Estimates, from a fitted model

# ML-estimated energy gap [electron-volts]; ML-estimated high-frequency dielectric constant; ML-estimated atomic volume Ω [Å³]; ML-estimated low-frequency dielectric constant
O0.75C0.25, 5.39 2.4 14.0 2.8
ZnGa$_2$Se$_3$S, 2.75 6.2 23 10
Na2.94Cs0.06FeSe3, 1.38 4.8 25 10
Li$_{0.53}$Cu$_{1.47}$ZnSnS$_4$ (No. 82), 1.66 6.5 20 10
OAs0.85P0.15 (P63/mmc), 3.18 4.2 17.4 9
Cs$_6$YbGa$_3$Te$_3$S$_6$, 1.93 4.1 35 8
Sn0.996O0.976Br0.007Cl0.021, 1.53 6.5 18.7 17
CuSiB$_6$, 1.82 9 9.2 12
CsTb$_2$Tl$_3$Se$_5$, 1.58 7.0 31 20
Cd$_{0.5}$In$_{2.25}$Ag$_{0.25}$SeTe$_3$, 0.93 8 33 13
SnSe$_{0.96}$I$_{0.04}$, 0.92 17 27 42
KCs2AuCl6, 1.94 3.2 32 6.1
Al$_{0.9}$Ga$_{0.1}$N, 5.67 4.2 10.6 9
As$_2$S$_2$Se, 2.03 7.8 24 12
Cs$_4$Te$_{12}$Ge$_3$Sb$_4$, 0.82 11 38 24
SmGaS3, 2.45 6.4 22 16